Approximate values from a learned model for known or invented materials (not simulated directly):

With ML-r2SCAN, we obtain for La3MnGaS7 in No. 173 an ε_∞ (r2SCAN) of 6.57.
Calculations on a-Al2O3 with a crystalline Pt3W metal gate, with 4.5 interfacial O atoms per nm² with ML-r2SCAN (remark: a learned potential made the glass) yield an unrelaxed W_ad of 2.08 J/m^2.
Calculations on Ta4MoO12 in No. 1 with ML-r2SCAN+U yield a predicted band gap E_g of 1.51 eV.
Calculations on TaCo2W24 in Im-3m with ML-r2SCAN yield a bulk modulus K of 312 GPa.